Machine-learning estimates, not calculations

Compound, Theory, Remark, Result
orthorhombic dicesium trisulfide (010) with a β-In2S3(001) overlayer, estimated r2SCAN+rVV10, -, work of separation per unit area 0.66 J/m^2
tetragonal Th2N2Te(101) with a hexagonal ruthenium(10-10) overlayer, estimated r2SCAN+rVV10, this method failed a lab check: work of separation, work of separation per unit area 1.95 J/m^2
cubic zirconia(110) with a D022 NbGa3(001) overlayer, estimated r2SCAN+rVV10, this method failed a lab check: work of separation, work of separation per unit area 1.46 J/m^2
cubic lanthanum(111) with a monoclinic cobalt monogermanide (100) overlayer, estimated r2SCAN+rVV10, -, work of separation per unit area 3.03 J/m^2
monoclinic gallium oxide (100) with a cubic LaMg2(100) overlayer, estimated r2SCAN+rVV10, this method failed a lab check: work of separation, work of separation per unit area 1.21 J/m^2
Im-3m Ir3Ge7(110) on F-43m TiNiSn(110), estimated r2SCAN+rVV10, this method failed a lab check: work of separation, work of separation per unit area 3.21 J/m^2
orthorhombic magnesium dititanate (110) with a tetragonal cobalt distannide (101) overlayer, estimated r2SCAN+rVV10, this method failed a lab check: work of separation, work of separation per unit area 0.44 J/m^2
sodium(110)–thorium dioxide (110) interface, estimated r2SCAN+rVV10, this method failed a lab check: a work of adhesion's change between two substrates, interface separation energy 0.53 J/m^2
Ti(0001) on CoSi(110) (FeSi structure), estimated r2SCAN+rVV10, "this method has passed no lab check, and failed one on pairs that react", interface separation energy 4.25 J/m^2
C15 NdPt2(111) with a monoclinic niobium diarsenide (001) overlayer, estimated r2SCAN+rVV10, -, work of separation per unit area 3.55 J/m^2
monoclinic manganese phosphorus trisulfide (001) with a rhombohedral PdCoO2(0001) overlayer, estimated r2SCAN+rVV10, this method failed a lab check: work of separation, work of separation per unit area 2.19 J/m^2
Pm-3m NbIr3(110) on P213 RhSi(100), estimated r2SCAN+rVV10, -, work of separation per unit area 4.49 J/m^2
α-SrTa2O6(100) with an orthorhombic ruthenium diantimonide (110) overlayer, estimated r2SCAN+rVV10, -, work of separation per unit area 0.58 J/m^2
orthorhombic ruthenium diantimonide (010) with a body-centered tetragonal indium(101) overlayer, estimated r2SCAN+rVV10, this method failed a lab check: work of separation, work of separation per unit area 1.29 J/m^2
tetragonal niobium phosphide (001) with a hexagonal PtSn(10-10) overlayer, estimated r2SCAN+rVV10, -, work of separation per unit area 2.91 J/m^2
tetragonal Hf2Ge(112) with a hexagonal zirconium diboride (11-20) overlayer, estimated r2SCAN+rVV10, -, work of separation per unit area 4.23 J/m^2
Pnma ZrGe(001) on I41/amd Sn(101), estimated r2SCAN+rVV10, -, work of separation per unit area 1.59 J/m^2
P63mc CdS(11-20) on R-3c AlF3(01-12), estimated r2SCAN+rVV10, -, work of separation per unit area 0.87 J/m^2
L12 ThRh3(100) with a rutile iridium oxide (100) overlayer, estimated r2SCAN+rVV10, -, work of separation per unit area 3.4 J/m^2
hexagonal magnesium diboride (0001) with a fcc copper(111) overlayer, estimated r2SCAN+rVV10, -, work of separation per unit area 3.98 J/m^2
Fd-3m ScNi2(110) on Pm-3m TiRe(100), estimated r2SCAN+rVV10, -, work of separation per unit area 4.97 J/m^2
tetragonal RbAgO(110) with a rhombohedral alumina(11-23) overlayer, estimated r2SCAN+rVV10, -, work of separation per unit area 1.04 J/m^2
rhombohedral gallium oxide (0001) with a MAX-phase Ti2AlN(0001) overlayer, estimated r2SCAN+rVV10, this method failed a lab check: work of separation, work of separation per unit area 3.36 J/m^2
P4/mmm FePd(001) on Fm-3m KF(100), estimated r2SCAN+rVV10, this method failed a lab check: work of separation, work of separation per unit area 0.96 J/m^2